Predictions of a model fitted to DFT for real and hypothetical materials (not first-principles results)

At the ML model of a dielectric-dependent hybrid+SOC level, a β-Al0.25In0.25Ga1.5O3/β-Al0.5Ga1.5O3 heterostructure (substrate: β-AlGaO3(010)) (remark: this method failed a lab check) shows a valence band offset (β-Al0.25In0.25Ga1.5O3 relative to β-Al0.5Ga1.5O3) of 0.00 eV.
According to an ML model of a dielectric-dependent hybrid+SOC, β-Al0.5In0.5GaO3/β-Al0.25In0.5Ga1.25O3 on β-Al1.25In0.25Ga0.5O3(010) (remark: this method failed a lab check) has a valence band offset (β-Al0.5In0.5GaO3 relative to β-Al0.25In0.5Ga1.25O3) of 0.07 eV.
According to an ML model of a dielectric-dependent hybrid+SOC, a β-Al0.75In0.25GaO3/β-Al0.25In0.5Ga1.25O3 heterostructure (substrate: β-Ga2O3(010)) (remark: this method failed a lab check) has a valence band offset (β-Al0.75In0.25GaO3 relative to β-Al0.25In0.5Ga1.25O3) of -0.13 eV.
At the ML model of a dielectric-dependent hybrid+SOC level, a PbSn0.25Ti0.75O3/LaAl0.25In0.75O3 heterostructure (substrate: BaTiO3(001)) (remark: this method failed a lab check) shows a valence band offset (PbSn0.25Ti0.75O3 relative to LaAl0.25In0.75O3) of 0.80 eV.
According to an ML model of a dielectric-dependent hybrid+SOC, a Ba0.5Pb0.5SnO3/PbHf0.25Sn0.75O3 heterostructure (substrate: LaScO3(001)) (remark: this method failed a lab check) has a valence band offset (Ba0.5Pb0.5SnO3 relative to PbHf0.25Sn0.75O3) of -0.53 eV.
According to an ML model of a dielectric-dependent hybrid+SOC, a Sr0.5Pb0.5Zr0.5Sn0.5O3/K0.5Ag0.5SbO3 heterostructure (substrate: KTaO3(001)) (remark: this method failed a lab check) has a valence band offset (Sr0.5Pb0.5Zr0.5Sn0.5O3 relative to K0.5Ag0.5SbO3) of 0.28 eV.
According to an ML model of a dielectric-dependent hybrid+SOC, a Sr0.5Ca0.5SnO3/Ca0.5Pb0.5SnO3 heterostructure (substrate: PbHfO3(001)) (remark: this method failed a lab check) has a valence band offset (Sr0.5Ca0.5SnO3 relative to Ca0.5Pb0.5SnO3) of -1.21 eV.
According to an ML model of a dielectric-dependent hybrid+SOC, a PbHf0.25Ti0.75O3/K0.5Na0.5SbO3 heterostructure (substrate: KTaO3(001)) (remark: this method failed a lab check) has a valence band offset (PbHf0.25Ti0.75O3 relative to K0.5Na0.5SbO3) of 1.45 eV.
At the ML model of a dielectric-dependent hybrid+SOC level, NaSbO3/Sr0.5Pb0.5Zr0.25Sn0.75O3 on SrTiO3(001) (remark: this method failed a lab check) shows a valence band offset (NaSbO3 relative to Sr0.5Pb0.5Zr0.25Sn0.75O3) of -1.51 eV.
According to an ML model of a dielectric-dependent hybrid+SOC, a BaHf0.25Ti0.75O3/Ba0.5Ca0.5SnO3 heterostructure (substrate: LaScO3(001)) (remark: this method failed a lab check) has a valence band offset (BaHf0.25Ti0.75O3 relative to Ba0.5Ca0.5SnO3) of 0.73 eV.
According to an ML model of a dielectric-dependent hybrid+SOC, a Ba0.5Ca0.5HfO3/LaAlO3 heterostructure (substrate: KTa0.75Sb0.25O3(001)) (remark: this method failed a lab check) has a valence band offset (Ba0.5Ca0.5HfO3 relative to LaAlO3) of -0.50 eV.
At the ML model of a dielectric-dependent hybrid+SOC level, a SrSnO3/CaSnO3 heterostructure (substrate: NaSbO3(001)) (remark: this method failed a lab check) shows a valence band offset (SrSnO3 relative to CaSnO3) of 0.08 eV.
At the ML model of a dielectric-dependent hybrid+SOC level, a PbZr0.25Ti0.75O3/BaZrO3 heterostructure (substrate: PbZr0.25Ti0.75O3(001)) (remark: this method failed a lab check) shows a valence band offset (PbZr0.25Ti0.75O3 relative to BaZrO3) of 1.27 eV.
According to an ML model of a dielectric-dependent hybrid+SOC, a LaYO3/PbZr0.75Sn0.25O3 heterostructure (substrate: Sr0.5Pb0.5HfO3(001)) (remark: this method failed a lab check) has a valence band offset (LaYO3 relative to PbZr0.75Sn0.25O3) of -0.67 eV.
At the ML model of a dielectric-dependent hybrid+SOC level, a β-Al0.5Ga1.5O3/β-Al1.5In0.5O3 heterostructure (substrate: β-Al1.25In0.25Ga0.5O3(001)) (remark: this method failed a lab check) shows a valence band offset (β-Al0.5Ga1.5O3 relative to β-Al1.5In0.5O3) of 0.23 eV.
At the ML model of a dielectric-dependent hybrid+SOC level, a β-Al1.5In0.5O3/β-Ga2O3 heterostructure (substrate: β-Al0.75Ga1.25O3(001)) (remark: this method failed a lab check) shows a valence band offset (β-Al1.5In0.5O3 relative to β-Ga2O3) of -0.19 eV.
At the ML model of a dielectric-dependent hybrid+SOC level, a β-Al1.5In0.25Ga0.25O3/β-Al1.25Ga0.75O3 heterostructure (substrate: β-Ga2O3(−201)) (remark: this method failed a lab check) shows a valence band offset (β-Al1.5In0.25Ga0.25O3 relative to β-Al1.25Ga0.75O3) of 0.10 eV.
According to an ML model of a dielectric-dependent hybrid+SOC, KSbO3/K0.5Ag0.5NbO3 on NaTaO3(001) (remark: this method failed a lab check) has a valence band offset (KSbO3 relative to K0.5Ag0.5NbO3) of -1.02 eV.
At the ML model of a dielectric-dependent hybrid+SOC level, a Sr0.5Ca0.5TiO3/BaTiO3 heterostructure (substrate: KTaO3(001)) (remark: this method failed a lab check) shows a valence band offset (Sr0.5Ca0.5TiO3 relative to BaTiO3) of -0.08 eV.
At the ML model of a dielectric-dependent hybrid+SOC level, a BiAlO3/AgTaO3 heterostructure (substrate: LaAlO3(001)) (remark: this method failed a lab check) shows a valence band offset (BiAlO3 relative to AgTaO3) of 0.03 eV.
According to an ML model of a dielectric-dependent hybrid+SOC, a BaTiO3/BaTi0.75Ge0.25O3 heterostructure (substrate: Sr0.5Pb0.5Hf0.75Ti0.25O3(001)) (remark: this method failed a lab check) has a valence band offset (BaTiO3 relative to BaTi0.75Ge0.25O3) of 0.13 eV.
At the ML model of a dielectric-dependent hybrid+SOC level, a KTaO3/AgTaO3 heterostructure (substrate: PrScO3(001)) (remark: this method failed a lab check) shows a valence band offset (KTaO3 relative to AgTaO3) of -0.58 eV.
At the ML model of a dielectric-dependent hybrid+SOC level, a PbTiO3/PbSnO3 heterostructure (substrate: SrTiO3(001)) (remark: this method failed a lab check) shows a valence band offset (PbTiO3 relative to PbSnO3) of 0.59 eV.
At the ML model of a dielectric-dependent hybrid+SOC level, LaScO3/YInO3 on KTa0.75Sb0.25O3(001) (remark: this method failed a lab check) shows a valence band offset (LaScO3 relative to YInO3) of -0.11 eV.